Surrogate-model predictions

| Compound | Theory | Remark | Result |
|---|---|---|---|
| Sc5Si3(0001) (P6_3/mcm) covered by ZrTe2(0001) (P-3m1) | surrogate r²SCAN+rVV10 | - | work of interfacial separation 1.6 J/m² |
| C2/m CuAl(001) on Cmcm ZrSi(010) | surrogate r²SCAN+rVV10 | - | work of interfacial separation 2.8 J/m² |
| Ge2Sb2Te5(0001) (P-3m1) covered by Ag2ZnSiO4(010) (Pc) | surrogate r²SCAN+rVV10 | - | work of interfacial separation 0.5 J/m² |
| Ti(0001) on LaPO4(010) (monazite structure) | surrogate r²SCAN+rVV10 | this method failed a lab check: a work of adhesion's change between two substrates | work of separation (WoS) 1.2 J/m² |
| Ba3In2O6(001) (I4/mmm) covered by YPd3(110) (Pm-3m) | surrogate r²SCAN+rVV10 | this method failed a lab check: work of separation | work of interfacial separation 1.4 J/m² |
| Pmmn Ag3Sn(001) on C2/c Ta2O5(110) | surrogate r²SCAN+rVV10 | this method failed a lab check: work of separation | work of interfacial separation 0.7 J/m² |
| Ba3SnO(111) (Pm-3m) covered by NbAs2(20-1) (C2/m) | surrogate r²SCAN+rVV10 | - | work of interfacial separation 2 J/m² |
| BaMoO4(001) (I4_1/a) covered by In(101) (I4/mmm) | surrogate r²SCAN+rVV10 | this method failed a lab check: work of separation | work of interfacial separation 0.4 J/m² |
| InS(100) (Pnnm) covered by InSb(110) (F-43m) | surrogate r²SCAN+rVV10 | - | work of interfacial separation 0.3 J/m² |
| AgGaSe2(101) (I-42d) covered by ZrGe(010) (Pnma) | surrogate r²SCAN+rVV10 | this method failed a lab check: work of separation | work of interfacial separation 1.5 J/m² |
| Im-3m Li(100) on F-43m BP(110) | surrogate r²SCAN+rVV10 | this method failed a lab check: work of separation | work of interfacial separation 2.3 J/m² |
| PtSi(011) (Pnma) covered by CrO2(101) (P4_2/mnm) | surrogate r²SCAN+rVV10 | - | work of interfacial separation 2.4 J/m² |